| Compound | Functional | Remark | Result |
|---|---|---|---|
| Pca21 Bi2MoO6(120) on I-42d CuGaSe2(103) | ML-r2SCAN+rVV10 with HSE06 band edges | - | valence band discontinuity ΔE_v (positive if higher in Bi₂MoO₆) -2.5 eV |
| NaBr(100)/HfS₂(0001) heterojunction | ML-r2SCAN+rVV10 with HSE06 band edges | - | valence band discontinuity ΔE_v (positive if higher in NaBr) 0.0 eV |
| CaMoO₄(001)/TlBr(100) heterojunction | ML-r2SCAN+rVV10 with HSE06 band edges | - | valence band discontinuity ΔE_v (positive if higher in CaMoO₄) -3.1 eV |
| TmN(100)/Mg₂Sn(110) heterojunction, coincidence cell 2 | ML-r2SCAN+rVV10 with HSE06 band edges | 4f levels left out | valence band discontinuity ΔE_v (positive if higher in TmN) -1.2 eV |
| Fm-3m LuN(100) on Cmcm InPO4(011) | ML-r2SCAN+rVV10 with HSE06 band edges | - | valence band discontinuity ΔE_v (positive if higher in LuN) 3.1 eV |
| Pnma TlAgTe(100) on F-43m BeTe(110) | ML-r2SCAN+rVV10 with HSE06 band edges | - | valence band discontinuity ΔE_v (positive if higher in TlAgTe) 0.9 eV |
| trigonal SiO₂(011̄1)/CuBSe₂(110) heterojunction | ML-r2SCAN+rVV10 with HSE06 band edges | - | valence band discontinuity ΔE_v (positive if higher in SiO₂) -3.7 eV |
| P42/mnm SnO2(100) on Fm-3m CdO(100) | ML-r2SCAN+rVV10 with HSE06 band edges | - | valence band discontinuity ΔE_v (positive if higher in SnO₂) -1.2 eV |
| TiP₂S₆(100)/GaS(0001) heterojunction | ML-r2SCAN+rVV10 with HSE06 band edges | - | valence band discontinuity ΔE_v (positive if higher in TiP₂S₆) -1.0 eV |
| R-3m Cs2O(0001) on Fm-3m SrCl2(111) | ML-r2SCAN+rVV10 with HSE06 band edges | - | valence band discontinuity ΔE_v (positive if higher in Cs₂O) 5.7 eV |
| MgF₂(100)/4H SiC(112̄0) heterojunction | ML-r2SCAN+rVV10 with HSE06 band edges | - | valence band discontinuity ΔE_v (positive if higher in MgF₂) -5.4 eV |
| AlP(100)/Cu₂CdSnSe₄(001) [I4̄2m] heterojunction | ML-r2SCAN+rVV10 with HSE06 band edges | - | valence band discontinuity ΔE_v (positive if higher in AlP) 0.1 eV |
| TiO₂(100) [P4₂/mnm]/InS(100) heterojunction | ML-r2SCAN+rVV10 with HSE06 band edges | - | valence band discontinuity ΔE_v (positive if higher in TiO₂) -1.4 eV |
| Rb₂ZnCl₄(010)/HfS₃(001) heterojunction | ML-r2SCAN+rVV10 with HSE06 band edges | - | valence band discontinuity ΔE_v (positive if higher in Rb₂ZnCl₄) -1.3 eV |
| SrMoO₄(101)/GdAlO₃(110) heterojunction | ML-r2SCAN+rVV10 with HSE06 band edges | 4f levels left out | valence band discontinuity ΔE_v (positive if higher in SrMoO₄) -1.1 eV |
| Cu₂HgGeS₄(001)/GaAs(110) heterojunction | ML-r2SCAN+rVV10 with HSE06 band edges | - | valence band discontinuity ΔE_v (positive if higher in Cu₂HgGeS₄) 0.0 eV |